Calculated results with some random noise added

approximate HSE06 predicts that a complex of carbon in place of one silicon atom and magnesium substituting for silicon in 4H-SiC has a transition level above valence band (0/-1) of 0.35 eV.
approximate HSE06 gives the N_O-F_i pair in monoclinic HfO2 (remark: N_O–F_i(+3) can rearrange into a lower defect; the host may rearrange around N_O–F_i(+3); N_O–F_i(+2) can rearrange into a lower defect; the host may rearrange around N_O–F_i(+2); N_O–F_i can rearrange into a lower defect) a +3/+2 ionization level above the VBM of 1.41 eV.